TiGaB (Cmcm, #63) by ML-DFT-PBEsol → heat of formation -0.7 eV atom⁻¹
amorphous Ga87Zn8Sn5 oxide by ML-r2SCAN+rVV10 (remark: a learned potential made the glass) → energy of formation ΔEf -2.0 eV atom⁻¹
CsNdNb2O7 (P4/mmm, #123), (102)-oriented surface, from the bulk band edges by ML-DFT-HSE06 (remark: 4f levels left out) → ionization potential 7.0 eV
CeSnTe3 (C2/m, #12) by ML-DFT-HSE06 → predicted E_gap 0.2 eV